All results below come from a machine-learned surrogate that estimates what the named method would give; none is a calculation or measurement. Some random noise has been added.

If you need the binding energy of the complex (positive if bound) for neutral defects for the (Ru<sub>i</sub> + Ag<sub>Ge</sub>) complex in quartz-type GeO<sub>2</sub>, surrogate HSE gives about 6.4 eV.
The value we adopt for the surrogate HSE pairing energy (neutral pair from neutral constituents, positive if bound) of the (O(i)–Ag(i)) defect complex in cubic diamond (carbon) is 5.0 eV.
Checked the surrogate HSE pair binding energy (neutral pair from neutral constituents, positive means attraction) for an arsenic–chromium defect pair (As(C)–Cr(i)) in 4H-SiC (P6_3mc) and got about 0.0 eV.
Within surrogate HSE, the E_bind (neutral pair from neutral constituents, energy cost of separating the pair) for N on C's site next to interstitial Zn in 3C-SiC (F-43m) comes to about 1.0 eV.
At the surrogate HSE level, the binding energy of the complex (neutral defects, energy cost of separating the pair) for the P-Cr pair (P(O)–Cr(i)) in rutile germanium oxide (P42/mnm) is 3.0 eV.
Note on Bi on Sc's site next to interstitial Zn in cubic Sc2O3 (Ia-3): association energy (neutral pair from neutral constituents, isolated defects minus complex) with surrogate HSE is 0.7 eV.
The entry for Sr on W's site next to interstitial W in 2H-WSe2 (P63/mmc) records the surrogate HSE binding energy of the complex for neutral defects (positive means attraction) as 1.38 eV.
The surrogate HSE functional places the complex binding energy (positive = bound) for neutral defects for a vacancy of In next to Hf on In's site in InGaZnO4 (P2/m, an ordered alloy) at 3.1 eV.
Applied to C on Ti's site next to interstitial Cu in anatase TiO2 (I41/amd), surrogate HSE gives the pairing energy for neutral defects (energy cost of separating the pair) as 0.77 eV.
The surrogate HSE functional places the binding energy (positive if they attract) (between neutral defects) for Cu on Cd's site next to S on Te's site in zinc-blende CdTe (F-43m) at -0.1 eV.
